These calculated values have been blurred a little, so none is exact

diamond (C), S on the C sublattice paired with S substituting for C at nearest-neighbour distance / approximate HSE06 / transition level below conduction band (0/-1): 1.65 eV
zinc-blende GaAs, Si on Ga's site next to Si on Ga's site / approximate HSE06 (remark: at or just beyond a band edge in HSE06) / CBM-referenced depth of ε(+2/+1): -0.25 eV
polar orthorhombic HfO2, first-neighbour pair formed by the Ti-on-Hf substitution and Y substituting for Hf / approximate HSE06 / ε(-1/-2) measured down from the conduction band edge: 2.2 eV
rutile SnO2 (space group P42/mnm), O monovacancy as a nearest neighbour of Nb occupying one Sn site / approximate HSE06 / ε(+3/+1) measured down from the conduction band edge: 0.35 eV